compound  space group  theory  predicted electronic band gap [eV]
rubidium uranium telluride Rb3UTe4  P2/c, no. 13  ML-HSE06  1.12